Rough figures, taken from calculations and perturbed at random

Calculations on a pair made of a hafnium-on-silicon substitution and a carbon-on-oxygen substitution in alpha-quartz SiO2 (P3221, trigonal) with approximate HSE06 (remark: C_O–Hf_Si(-1) has rearranged away from the named sites) yield a transition level above valence band (0/-1) of 4.28 eV.